Estimates, from a fitted model

Table. ML-estimated highest phonon frequency [THz].
K0.7Rb0.3Cl: 4.70
La6FeN3O6: 19.3
IrMnO4: 22.7
AgCe2HO3: 30.1
Mn1.17Cd1.83TeO6: 20.4
Zn0.94Cd0.06Te: 5.66
NbSnLiO: 17.2
EuBi3Sc4O12: 21.6
SnMgBi2O6: 20.3
NaNi2HC3: 72.6
W3Co2S8: 13.1
Rb0.2Cs0.8Br: 2.71
YbRu2Sn2: 7.66
Al3BiTl3 (P2_12_12_1, orthorhombic): 8.41
Ga2K3I9: 6.56
Se2IBr: 7.64
PrPd2Zn1.5Ga0.5C: 16.8
IrNaC2: 48.6
Cr5Zn3Sm2Sr6O24: 25.4
Ba3Ga3Ge3C: 13.9
Zr2Ca11N10: 19.3
Al3NdLa4O12: 22.9
Fe3Ge2Te6: 8.45
Yb6C8O49: 51.1
HgHfC2BrN3: 58.7
Sr2NaI0.3Br0.7O6: 22.2
BiCo3Li4O8: 18.6
TlSmSe2 (R-3m, rhombohedral): 4.65
CrCuTa2S6: 12.9
MnLiPHO5: 74.6
Sr11Si2N10 (P4_2/mnm, tetragonal): 27.0
CaK3H5: 29.8